Rough figures, taken from calculations and perturbed at random

## HfO₂ (hafnia) (No. 29), V_{Hf}-Ti_{Hf} complex
approximate hybrid DFT (HSE06) results
remark: Ti_Hf–v_Hf(+2) can rearrange into a lower defect; the host may rearrange around Ti_Hf–v_Hf(+2); Ti_Hf–v_Hf can rearrange into a lower defect; the host may rearrange around Ti_Hf(+2); v_Hf(0) can rearrange into a lower defect; the host may rearrange around v_Hf(0); v_Hf can rearrange into a lower defect
binding energy Eb (energy released on pairing) for Fermi level at the host's own trapped hole's level: 0.46 eV